Every entry in this file is a machine-learned estimate of what the listed functional would return, not a calculated or measured result. Some random noise has been added.

System: Cr(110)/anti-CdI2-type Ta2C(0001) with fluorine at a dose of 1.2e15 cm^-2 between film and substrate (remark: not checked against measurements); functional: estimated r2SCAN; relaxed adhesion energy (work per area to split the interface, minimized over which surface keeps the impurity): 0.9 J/m².
Evaluating the interfacial work of separation for W(110) in contact with CuAl2-type Ta2B(101) across an interface containing 1.0e15 manganese atoms per square centimetre (remark: not checked against measurements) with estimated r2SCAN gives 5.28 J/m².
What does estimated r2SCAN+rVV10 give for the relaxed separation work of a layer of In(101) on a substrate of La-terminated X1 oxyorthosilicate-type La2SiO5(010) with carbon at an areal density of 7.3 nm^-2 sandwiched between them (remark: this method failed a lab check: a work of adhesion's change between two substrates)? 0.50 J/m².
With the estimated r2SCAN+rVV10 functional, the work of separation after relaxation for the Pt(001)-on-rutile-type IrO2(110) interface carrying 13.0 titanium atoms per square nanometre (remark: this method has passed no lab check, and failed one on pairs that react) works out to 6.3 J/m².
In this work, the relaxed film-substrate work of separation for an interface holding oxygen at an areal density of 8.8 nm^-2 between Pt(111) and rutile-type IrO2(110) (remark: this method has passed no lab check, and failed one on pairs that react) at the estimated r2SCAN+rVV10 level is 1.9 J/m².
